Properties predicted by machine learning for real and hypothetical materials:

According to an ML model of a learned potential, a-Se₀.₅₁Ge₀.₃₈Sb₀.₀₇Ga₀.₀₄ has a density of 4.77 g/cm^3.